Estimates, from a fitted model

Columns: ML-estimated thermal conductivity κ [W/(m K)]; ML-estimated bulk modulus K [GPa]
RbCoBS₃ is 1.8 26.4
orthorhombic CaZnGeO₄ (Pnma) is 3.1 91
Sc₀.₉₇Yb₀.₀₃BO₃ is 19 168
Fe₂Ir₂O₇ is 30 252
Li₀.₉₄Co₀.₉₇Cu₀.₀₃O₂ is 9 146
ZrCo₀.₉₅Ni₀.₀₅Ta is 9 160
YbCd₂Bi₂ is 2.0 43.5
AlTe is 7.9 27.9